ML estimates (not calculations).

Calculations on Mg$_{2}$YSbO$_{6}$ [R3, no. 146] with ML-r²SCAN + SOC yield a valence-band spin-splitting energy of 13.60 meV.
Calculations on HfNb4SnO14 [P-1] with ML-r²SCAN + SOC yield a valence-band spin-splitting energy of 0.00 meV.
Calculations on C$_{12}$H$_{10}$F$_{2}$Li$_{2}$Ge$_{2}$ [P3c1, no. 158] with ML-r²SCAN + SOC yield a valence-band spin-splitting energy of 0.02 meV.
Calculations on FrReO$_{4}$ [I4$_{1}$/amd, no. 141] with ML-r²SCAN + SOC yield a valence-band spin-splitting energy of 0.00 meV.